Estimated by a model fitted to DFT

{"formula": "Ga2O3", "case": "interstitial Ar atoms [+2], β-phase", "xc": "surrogate r2SCAN", "migration barrier [eV]": 0.82}